Estimates, from a fitted model

Hint: Rb3TbB2O6 has an ML-estimated atomic volume of 16.00 Å³.